crystal	space group	case	functional	result
Mn6NiRh	P-6m2	-	ML-r2SCAN	states at the Fermi level 0.525 per eV per atom
PtPdIn₄	No. 123	-	ML-r2SCAN	Debye temperature 211 K
Fe₁₂Ge₃Au	No. 164	-	ML-r2SCAN	elastic constant (C33) 283 GPa
AgCuRuF₆	No. 15	at 300 K	ML-r²SCAN+U	lattice thermal conductivity in 100 nm grains 1.00 W/(m K)